Estimates for ideal, clean interfaces

With ML-estimated r²SCAN+rVV10, we obtain for Pmmn Ag3Sn(021) deposited on P-6m2 MoP(10-11) a work of separation of 2.3 J m⁻².
With ML-estimated r²SCAN+rVV10, we obtain for Cmce Ga(100) deposited on P42/mnm MgF2(100) (remark: this method failed a lab check: work of separation) a work of separation of 0.31 J m⁻².
With ML-estimated r²SCAN+rVV10, we obtain for Pm-3m TmIn3(100) deposited on Pnma MgB4(101) (remark: this method failed a lab check: work of separation) a work of separation of 2.33 J m⁻².
Calculations on the Co(0001)–Si-terminated Ti3SiC2(0001) interface with ML-estimated r²SCAN+rVV10 (remark: this method has passed no lab check, and failed one on pairs that react) yield a work of separation of 4.44 J m⁻².
Calculations on P-62m NaO(10-10) on P42/mnm MgF2(100) with ML-estimated r²SCAN+rVV10 yield a work of separation of 0.92 J m⁻².
With ML-estimated r²SCAN+rVV10, we obtain for P6/mmm HfB2(0001) deposited on Cmcm CrB(021) a work of separation of 7.02 J m⁻².
With ML-estimated r²SCAN+rVV10, we obtain for Im-3m V(110) deposited on Pnma SrCaGe(001) (remark: this method failed a lab check: work of separation) a work of separation of 1.97 J m⁻².
With ML-estimated r²SCAN+rVV10, we obtain for Fm-3m Cu(110) deposited on R-3c Ba3W2O9(01-12) (remark: this method failed a lab check: work of separation) a work of separation of 0.76 J m⁻².